an ML model of the study of adsorption in HSE06+D4 (starting from r²SCAN's structures) gives the (001) surface of BaAg3Ge (I4mm) a HSE06-D4 adsorption energy of COOH of -1.46 eV.
an ML model of the study of adsorption in HSE06+D4 (starting from r²SCAN's structures) gives the (01-1) surface of MoNi4Pd3 (No. 1) a HSE06-D4 adsorption energy of OH of -0.70 eV.
ML-RPBE predicts that the (130) surface of Mo3NiSi3 (No. 63) has an adsorption energy of OH calculated with the RPBE functional of -0.67 eV.
an ML model of the study of adsorption in HSE06+D4 (starting from r²SCAN's structures) gives the (01-11) surface of N6Rb5 (No. 150) a HSE06-D4 E_ad of Cl of -2.21 eV.
ML-DFT (r2SCAN) predicts that the (100) surface of GaSi7Ti4 (No. 119) has an E_ad of F using r²SCAN of -1.97 eV.
ML-RPBE gives the (021) surface of Ce2Ni4Ga3 (Cmce) a ΔE_N (RPBE) of -1.13 eV.
ML-RPBE predicts that the (011) surface of ThMgSc17Zn12Cu3 (Pmmm) has an adsorption energy of OH calculated with the RPBE functional of -2.19 eV.
ML-BEEF-vdW, on RPBE's structures gives the (101) surface of CoRuScTi (No. 99) a BEEF-vdW hydrogen adsorption energy E_ads of -0.87 eV.
ML-RPBE gives the (101) surface of DyHfPd (No. 62) an adsorption energy of OH calculated with the RPBE functional of -2.29 eV.
ML-RPBE predicts that the (011) surface of AgS4UY (No. 74) has a ΔE_O (RPBE) of 0.03 eV.
an ML model of the study of adsorption in HSE06 (starting from r²SCAN's structures) gives the (01-15) surface of Ca2Ir6P4Pt7 (No. 160) a HSE06 ΔE_ads(H) of -0.94 eV.
ML-RPBE predicts that the (132) surface of AgSr2Zn5 (No. 63) has a ΔE_Cl (RPBE) of -2.08 eV.